SmRh(110)/YOF(0001) stack
functional: ML-r2SCAN+rVV10 with HSE06 band edges
remark: this method failed a lab check; 4f levels left out
n-type Schottky barrier: 1.81 eV

NiAs(10-10)/BiGaO3(100) stack, coincidence cell 3
functional: ML-r2SCAN+rVV10 with HSE06 band edges
remark: this method failed a lab check
n-type Schottky barrier: 0.48 eV

Be(10-10)/orthorhombic SrZrO3(010) stack
functional: ML-r2SCAN+rVV10 with HSE06 band edges
remark: this method failed a lab check
n-type Schottky barrier: 1.36 eV

BaMoO3(100)/K2Te(111) stack
functional: ML-r2SCAN+rVV10 with HSE06 band edges
remark: this method failed a lab check
n-type Schottky barrier: 0.96 eV

MnBi(10-10)/Ca3WO6(010) stack, coincidence cell 3
functional: ML-r2SCAN+rVV10 with HSE06 band edges
remark: this method failed a lab check
n-type Schottky barrier: 0.44 eV

Pd3B(001)/BiGaO3(100) stack
functional: ML-r2SCAN+rVV10 with HSE06 band edges
remark: this method failed a lab check
n-type Schottky barrier: 0.78 eV

FePd(100)/WSe2(0001) stack
functional: ML-r2SCAN+rVV10 with HSE06 band edges
remark: this method failed a lab check
n-type Schottky barrier: 0.50 eV

Co2Si(001)/TlBiS2(10-14) stack
functional: ML-r2SCAN+rVV10 with HSE06 band edges
remark: this method failed a lab check
n-type Schottky barrier: -0.27 eV

AuSn4(010)/monoclinic HfO2(111) stack
functional: ML-r2SCAN+rVV10 with HSE06 band edges
remark: this method failed a lab check
n-type Schottky barrier: 1.62 eV

TaO2(100)/cubic GaN(110) stack
functional: ML-r2SCAN+rVV10 with HSE06 band edges
remark: this method failed a lab check
n-type Schottky barrier: 0.35 eV

Hf2Te(001)/Cr2O3(0001) stack
functional: ML-r2SCAN+rVV10 with HSE06 band edges
remark: this method failed a lab check
n-type Schottky barrier: 1.38 eV

Ru(10-11)/TlI(010) stack
functional: ML-r2SCAN+rVV10 with HSE06 band edges
remark: this method failed a lab check
n-type Schottky barrier: 0.57 eV

Cu(100)/SrSi6N8(010) stack
functional: ML-r2SCAN+rVV10 with HSE06 band edges
remark: this method failed a lab check
n-type Schottky barrier: 2.61 eV

NbB(010)/BeO(0001)B stack, coincidence cell 2
functional: ML-r2SCAN+rVV10 with HSE06 band edges
remark: this method failed a lab check
n-type Schottky barrier: 4.16 eV

NiSi(011)/RbLuS2(10-14) stack
functional: ML-r2SCAN+rVV10 with HSE06 band edges
remark: this method failed a lab check
n-type Schottky barrier: 0.99 eV

Nb3S4(10-10)/Ba3In2O6(001) stack
functional: ML-r2SCAN+rVV10 with HSE06 band edges
remark: this method failed a lab check
n-type Schottky barrier: -0.27 eV